# ML estimates for materials that may not exist (not first-principles results)

Crystal & Functional & Remark & Ideal work of separation (W$_{sep}$) [J/m2] \\
\hline
cubic YB$_{6}$ (110) on top of rhombohedral InF$_{3}$ (0001) & ML-r²SCAN+rVV10 & this method failed a lab check & 1.86 \\
L12 VRh$_{3}$ (100) on top of tetragonal BaNb$_{7}$O$_{9}$ (001) & ML-r²SCAN+rVV10 & this method failed a lab check & 2.31 \\
Cmcm NiB(010) on Cm AlGa3N4(010) [wurtzite (11-20)] & ML-r²SCAN+rVV10 & this method failed a lab check & 1.64 \\
cubic TiN (100) on top of B3 AlSb (100) & ML-r²SCAN+rVV10 & this method failed a lab check & 1.04 \\
B35 CoSn (10$\bar{1}$0) on top of face-centered cubic Au (111) & ML-r²SCAN+rVV10 & this method failed a lab check & 2.43 \\
hexagonal CdSe (10$\bar{1}$0) on top of tetragonal BaO$_{2}$ (001) & ML-r²SCAN+rVV10 & this method failed a lab check & 0.38 \\
monoclinic ZrSe$_{3}$ (101) on top of cubic ZnTe (110) & ML-r²SCAN+rVV10 & this method failed a lab check & 0.23 \\
cubic BeS (110) on top of tetragonal AgGaSe$_{2}$ (101) & ML-r²SCAN+rVV10 & this method failed a lab check & 0.31 \\